Estimated by a model fitted to DFT

With estimated r2SCAN+rVV10, we obtain for CaF2(110) grown on GdAlO3(001) a work of separation of 1.55 J m-2.
Calculations on NiTe2(0001) grown on LaBi(100) with estimated r2SCAN+rVV10 yield a work of separation of 0.85 J m-2.